Estimates, from a fitted model

# ML-estimated Young modulus [GPa]; ML-estimated linear thermal expansion coefficient [ppm/K]; ML-estimated bulk modulus [GPa]
Ti0.9Ta0.1C, 470 8 251
TlZnInTe3 [#216], 36 12 23.8
Ta0.95Zr0.05C0.994, 509 6.9 340
Hf3Zn, 170 9 116
Ta2C0.94PB0.06, 370 7.0 274
Hf4ZrNC4, 450 7.1 244
Ba4Zr3TiO12, 240 9 151
Ti0.7V0.3C, 480 8 254
Yb0.1V0.9C, 400 7.7 255
Mg3SnCu2 [#227], 90 19 65
SmFeP3, 200 11 120
SmHo2NbO7, 200 9 145
Ta5CoC6, 410 7.1 308
Yb1.7Ni21B5.7Ge0.3, 230 11 209
Ta0.513La0.027Fe0.3Al0.16, 230 8 201
Al0.8Co6.32W0.8536Ti0.0264, 260 11 208
SrMg2Y2N4, 190 10 112
Ir0.55Ni0.45, 350 9 282
Tl2Te3S9, 27 21 19.4
Ru2FeGa, 230 10 226
TiC0.21N0.79, 470 9 290
Ni0.19Pd0.81, 160 13 187
TaVGa2O8, 160 4.2 148
Ba3Be3BN5, 100 12 80